Approximate values from a learned model for possibly hypothetical materials.

film of Ti9Se2(010) (Pbam) on AlF3(11-20) (R-3c) by ML-r²SCAN+rVV10 with HSE06 band edges (remark: this method failed a lab check) => ΦBn 2.86 eV
iodine in platinum at 600 K by ML-r²SCAN => intergranular segregation free energy -1.03 eV
PbGeO3/La0.5Bi0.5Al0.25Sc0.75O3 on LaInO3(001) by an ML model of a dielectric-dependent hybrid with spin–orbit coupling (remark: this method failed a lab check) => conduction band discontinuity ΔEc (positive if higher in La0.5Bi0.5Al0.25Sc0.75O3) 2.65 eV
a-CaSeS (atomic ratio Ca:Se:S = 32:59:9) by ML-r²SCAN with HSE06's shift (remark: a learned potential made the glass; this method failed a lab check) => predicted band gap energy by the Tauc method 2.25 eV
CsEuAsS3(11-1) slab in P21/c by an ML model of the study of adsorption in HSE06+D4 (starting from r²SCAN+rVV10's structures) => CO adsorption energy (HSE06+D4) -0.41 eV
Au(111) on Sn-terminated Ti2SnC(0001) by ML-r²SCAN+rVV10 (remark: this method failed a lab check) => reversible work per unit area to separate the interface into two free surfaces 1.92 J/m2
Cr(100)/monolayer arsenene by ML-r²SCAN+rVV10 with HSE06 band edges (remark: this method failed a lab check) => ΦBn 1.20 eV
Nd4PdBi2 in I4/mcm by ML-r²SCAN+rVV10 => K0 55 GPa
BaRu2O6 in P-31m by ML-r²SCAN, with HSE06's ε∞ => static dielectric constant ε0 17.6
ZrB in Fm-3m by ML-r²SCAN (remark: without LO-TO splitting) => top zone-centre optical mode 484 cm^-1
film of Co(111) (Fm-3m) on CdTe(110) (F-43m) by ML-r²SCAN+rVV10 with HSE06 band edges (remark: this method failed a lab check) => ΦBn -0.08 eV
Ir(111) on YF3(010) by ML-r²SCAN+rVV10 with HSE06 band edges => ΦBn 4.54 eV